Predictions of a model fitted to DFT for materials that may not exist (not calculations)

crystal	symmetry	case	theory	formation energy of the unrelaxed defect [eV]
CaRe2	P63/mmc	neutral Re vacancy, Re-rich	ML-r2SCAN	2.6
tetragonal Na2RbCsI4	No. 107	V(I)[0] defect, I-rich	ML-r2SCAN+rVV10	3.6
monoclinic Al3YN4	No. 8	V(N)[0] defect, N-rich	ML-r2SCAN	3.9
orthorhombic ZnMg3S4	No. 31	V(Mg)[0] defect, Mg-rich	ML-r2SCAN+rVV10	7
tetragonal Ti3RuY4	No. 123	V(Ru)[0] defect, Ru-rich	ML-r2SCAN	1.9
trigonal Ti3O	No. 149	V(O)[0] defect, O-rich	ML-r2SCAN	6
hexagonal Ga2CoGd6	No. 189	V(Ga)[0] defect, Ga-rich	ML-r2SCAN	2.2
tetragonal Mn2Sc2O3S2	No. 139	V(O)[0] defect, O-rich	ML-r2SCAN	6